UPaCsO6 (Imma, #74) by ML-r2SCAN => predicted spin-orbit-corrected direct band-gap energy 1.71 eV
VTaO4 (C2/m, #12) by ML-r2SCAN+U => predicted hydrostatic deformation potential of the lowest direct gap (dE/d ln V) 1.84 eV
MgPSbO6 (P21/c, #14) by ML-r2SCAN with spin–orbit coupling => conduction-band spin splitting Δ_c 0.0 meV
Mg2ZnO4 (I41/a) by ML-r2SCAN => effective mass of conduction electrons within the a–b plane 1.04 m_0
HfC2O4 (C2/c, #15) by ML-r2SCAN+rVV10 => dE_g/dP 3 meV/GPa
W2Gd2Ra3O12 (Pn-3m, #224) by ML-HSE06 => energy change from FM to the most stable non-FM ordering -1 meV per magnetic atom
zinc pyrovanadate (Zn2V2O7) (C2/m, #12) by ML-r2SCAN => density ρ 4.42 g/cm^3
Cs3CuSe2 (Ibam) by ML-r2SCAN => electron DOS mass m_de 0.34 m_0
V21Ge11 (Amm2, #38) by ML-r2SCAN => energy change from FM to the most stable non-FM ordering -15 meV per magnetic atom
UNiSbO6 (P42nm, #102) by ML-r2SCAN+U and HSE06 => maximum longitudinal piezoelectric voltage coefficient g_33* 9 mV m/N
CsTa(PO4)2 (R-3) by ML-r2SCAN => phonon cutoff frequency 1278 cm-1
InPd2Ta2Sb (I-42d, #122), evaluated at temperature T = 300 K by ML-r2SCAN => phonon thermal diffusivity D_ph 5.4 mm²/s
Ga2InNi3 (P212121, #19) by ML-PBEsol => total density of states (TDOS) at E_F 0.424 per eV per atom
ZnAuYb (Pnma, #62) by ML-r2SCAN => V/N 20.4 Å3/atom
ScSrLiBr6 (P-31c, #163), evaluated at temperature T = 300 K by ML-r2SCAN+rVV10 => κ_lat 0.73 W/mK
amorphous Al2O3–TiO2–ZrO2 (36.1 mol% Al2O3, 39.5 mol% TiO2, 24.5 mol% ZrO2) by ML-r2SCAN with HSE06's shift (remark: a learned potential made the glass; this method failed a lab check) => n (λ = 633 nm) 2.012
CrMnS4 (P2/m, #10) by ML-r2SCAN => elastic modulus (E) 62 GPa
SrPdZn2F8 (I-4), at 300 K by ML-r2SCAN => frequency below which phonons contribute 50% of κ_L 40.4 cm-1
Ta7AuInLa7O32 (P1, #1) by ML-r2SCANh => bandgap calculated with spin–orbit coupling (SOC) 2.23 eV
Sn4In4La (Pm-3m, #221) by ML-r2SCAN => interband ε_2 at 0.5 eV 171
PO2H (P212121, #19) by ML-r2SCAN => Poisson coefficient 0.208
RuAuF6 (R-3) by ML-r2SCAN => dE_g/dP -19 meV/GPa
K2Na3Sn5Bi5S15 (P21/m) by ML-r2SCAN with spin–orbit coupling => valence-band spin-splitting constant 0.0000 eV Å
HoCu4Al8 (I4/mmm) by ML-r2SCAN => mean interband ε″ (800–2500 nm) 55.9
Rb2PbIBrCl2 (I4mm) by ML-r2SCAN => r²SCAN energy gap without spin-orbit interaction 2.93 eV
Ir7ZnMg4La12 (P42nm, #102) by ML-r2SCAN => minimum Drude plasma frequency over polarization directions 1.77 eV
SNi4F8 (R-3m, #166) by ML-r2SCAN+U => elastic constant C44 21.3 GPa
In6AuPt5 (Cmmm, #65) by ML-r2SCAN => interband ε_2 at 3 eV 9.0
Ag3NbO4 (P4122) by ML-HSE06 => electronic polarisability 15.9 Å³ per formula unit
Rh2Co2Zn3Al (P63/m, #176) by ML-r2SCAN => reflectivity for light of wavelength 550 nm 58.2 %
CoHfGe2 (P63/mmc, #194) by ML-r2SCAN+rVV10 => elastic modulus (E) 190 GPa
Ca3MgFe2C6O18 (P-1, #2) by ML-r2SCAN+U => highest LO phonon frequency at Γ 1627 cm-1